Output of a DFT surrogate (not first-principles results):

When a-Sr0.8La0.2O1.1 in contact with Si is calculated with ML-r2SCAN with hybrid band edges (remark: a learned potential made the glass; this method failed a lab check), the conduction band discontinuity ΔEc (positive if higher in the insulator) is 0.94 eV.
We ran ML-HSE06+SOC on Zn0.625Mg0.375S0.9375Te0.0625/Zn0.25Cd0.1875Mg0.5625S on a (001) ZnSe substrate (remark: this method failed a lab check) and found that its valence band discontinuity ΔEv (positive if higher in the first layer) is 0.70 eV.
We ran ML-r2SCAN on melt-quenched amorphous Al32.4Mg5.3La3.3O58.9 (remark: a learned potential made the glass) and found that its estimated electronic band gap taking tail states into account is 4.02 eV.
When the V3Al–a-Al2O3 interface is calculated with ML-r2SCAN (remark: a learned potential made the glass), the unrelaxed work of separation is 2.00 J/m2.
We ran ML-r2SCAN on V5Zn2Ga2 [C2/m] and found that its Drude plasma frequency is 2.11 eV.
When monoclinic RbNdP4O12 [P21/c, #14] is calculated with ML-r2SCAN, the ΔHf is -2.67 eV/atom.
We ran ML-r2SCAN+rVV10 on a film of P63/mmc Hf2S (0001) on Fm-3m RbCl (100) (remark: this method failed a lab check) and found that its interface separation energy is 0.52 J/m2.
We ran ML-r2SCAN+rVV10 with HSE06 band edges on Pnma NiGe (101) on top of Fm-3m Be2C (111) (remark: this method failed a lab check) and found that its electron injection barrier is 1.32 eV.
We ran ML-r2SCAN on trigonal BaAgGa6 [P3m1, #156] and found that its G-modulus is 26.4 GPa.
When cubic NaCu3TiSe4 [P-43m, #215] (300 K) is calculated with ML-r2SCAN, the lattice thermal conductivity κl in the absence of isotopic disorder is 2.11 W/m-K.
When an As substitutional on Se in tetragonal UP2Se6 [P42/m, #84] is calculated with ML-HSE06 (remark: further charges may be stable), the (0/-1) thermodynamic transition level above the valence band edge is 1.00 eV.
When β-Ga2O3/β-Al1.25In0.5Ga0.25O3 on a (010) β-In0.25Ga1.75O3 substrate is calculated with an ML model of a dielectric-dependent hybrid+SOC (remark: this method failed a lab check), the valence band discontinuity ΔEv (positive if higher in the first layer) is 0.18 eV.
When orthorhombic Y6Pd5Pt [Cmmm, #65] is calculated with ML-r2SCAN, the ΔHf is -0.95 eV/atom.
When SrSn0.75Ge0.25O3/Sr0.5Ca0.5Zr0.5Ti0.5O3 on a (001) Sr0.5Pb0.5Ti0.75Ge0.25O3 substrate is calculated with an ML model of a dielectric-dependent hybrid+SOC (remark: this method failed a lab check), the conduction band discontinuity ΔEc (positive if higher in the second layer) is 0.83 eV.
We ran ML-r2SCAN on amorphous SiO2/HfO2 with a mixed-oxide dipole layer (75% Nb, 25% Ac) (remark: a learned potential made the glass; this method failed a lab check; the HfO2 is largely crystalline) and found that its shift in threshold voltage is -0.288 V.
When the trigonal Zr7B3(0001) surface [P-3m1, #164] is calculated with ML-RPBE, the CO adsorption energy (RPBE) is -2.99 eV.
We ran ML-r2SCAN on hexagonal Ca2Rh3Si [P63/mmc, #194] and found that its Drude plasma frequency is 3.72 eV.
When the Ir (111)–1L-GaS interface is calculated with ML-r2SCAN+rVV10 with HSE06 band edges (remark: this method failed a lab check), the electron injection barrier is 0.92 eV.
When tetragonal HfPt6Sn [P4/mmm, #123] is calculated with ML-r2SCAN, the ΔHf is -0.77 eV/atom.
We ran ML-r2SCAN+rVV10 on the rhombohedral MgIn2Sb2(01-15) surface [R-3m, #166] and found that its γ_surf is 0.51 J/m2.
When In9Ag3Pt4Se12 [F-43m] is calculated with ML-r2SCAN, the estimated energy gap is 0.00 eV.
We ran ML-r2SCAN on orthorhombic V16Sn3GeSe32 [I222, #23] and found that its Drude plasma frequency is 0.58 eV.
We ran ML-HSE06+SOC on In0.0625Ga0.9375As/AlP0.875Sb0.125 on InP(001) (remark: this method failed a lab check) and found that its conduction band discontinuity ΔEc (positive if higher in the second layer) is 0.13 eV.
We ran ML-HSE06+SOC on GaAsP (37.5% P)/In0.3125Al0.6875As0.9375P0.0625 on a (110) ZnSe substrate (remark: this method failed a lab check) and found that its valence band discontinuity ΔEv (positive if higher in the first layer) is 0.09 eV.
When Pnnm PtO2 (110) on an Ia-3 Y2O3 (110) substrate is calculated with ML-r2SCAN+rVV10 with HSE06 band edges, the valence band discontinuity ΔEv (positive if higher in the film) is 0.72 eV.
When NaAgBi2O8 [C2] is calculated with ML-r2SCAN and HSE06, the static dielectric constant ε0 is 12.5.
When the hexagonal TaCrSi(20-21) surface [P-62m, #189] is calculated with ML-r2SCAN, the γ_surf is 2.58 J/m2.
We ran ML-r2SCAN on melt-quenched amorphous Hf20Mg12.7Lu5.8O61.5 (remark: a learned potential made the glass) and found that its εs is 16.2.
We ran ML-r2SCAN on orthorhombic HfZnCu2Ni7Pd [Amm2, #38] and found that its room-temperature resistivity is 15.5 μΩ-cm.
We ran ML-r2SCAN on a dilute Ga solute in Sb [Pm-3n] and found that its impurity solution energy relative to its pure element is 0.16 eV.
We ran ML-r2SCAN on tetragonal MgSn3 [I-42m, #121] (remark: without LO-TO splitting) and found that its highest optical phonon frequency at Γ is 205 cm^-1.
We ran ML-r2SCAN+U on BaPaFeCo2Au2O9 [C2/c] and found that its G-modulus is 41.0 GPa.